Within ML-r2SCAN with HSE06's shift, amorphous Sb17Bi6Se77 (remark: a learned potential made the glass; this method failed a lab check) is found to have an estimated Tauc band gap of 1.23 eV.

A neutral Ag monovacancy (VAg) in Sc₂AgZn₃ [Pmm2, no. 25] (Ag-rich) was studied in ML-r2SCAN, where its formation energy E_f equals 1.31 eV.

The (001) surface of CsGaC9Te2 [C2/m] was studied in ML-RPBE, where its adsorption energy of COOH calculated with the RPBE functional equals 0.27 eV.

SrHf0.25Ge0.75O3/AgNb0.75Sb0.25O3 on SrHfO3(001) was studied in an ML model of a dielectric-dependent hybrid + spin-orbit coupling (remark: this method failed a lab check), where its ΔEc (AgNb₀.₇₅Sb₀.₂₅O₃ relative to SrHf₀.₂₅Ge₀.₇₅O₃) equals -0.94 eV.

a CoAl(110)/SiO₂(101) (I4̄2d) Schottky contact was studied in ML-r2SCAN+rVV10 with HSE06 band edges (remark: this method failed a lab check), where its n-type Schottky barrier height equals 3.22 eV.

Within ML-r2SCAN, a-Al₀.₄₉Si₀.₄₇La₀.₀₄O₀.₈₆₇N₀.₅₇₈ (remark: a learned potential made the glass) is found to have an estimated energy gap including band tails of 3.20 eV.

Within ML-r2SCAN+rVV10, amorphous Ge48As9Sb5Te38 (remark: a learned potential made the glass) is found to have a Young's modulus (Y) of 33.9 GPa.

LaTh₃S₄(221) [C2/m, no. 12] was studied in ML-PBEsol, where its workfunction equals 2.42 eV.

BaHf0.25Ti0.75O3/KTa0.5Nb0.5O3 on SrTiO3(001) was studied in an ML model of a dielectric-dependent hybrid + spin-orbit coupling (remark: this method failed a lab check), where its ΔEv (BaHf₀.₂₅Ti₀.₇₅O₃ relative to KTa₀.₅Nb₀.₅O₃) equals 0.19 eV.

Within ML-r2SCAN, Zr₃Cd on a-HfO₂ (remark: a learned potential made the glass) is found to have a W_sep (unrelaxed) of 2.77 J m-2.

β-(AlₓGa₁₋ₓ)₂O₃ (x = 0.625)/β-(InₓGa₁₋ₓ)₂O₃ (x = 0.25) on a (001) β-Al₀.₂₅Ga₁.₇₅O₃ substrate was studied in an ML model of a dielectric-dependent hybrid + spin-orbit coupling (remark: this method failed a lab check), where its ΔEc (β-In₀.₅Ga₁.₅O₃ relative to β-Al₁.₂₅Ga₀.₇₅O₃) equals -1.49 eV.

Within ML-r2SCAN, crystalline GaC on a-HfO₂, with 2 O/nm² at the interface (remark: a learned potential made the glass; this method failed a lab check) is found to have an effective work function of the metal on the dielectric of 4.05 eV.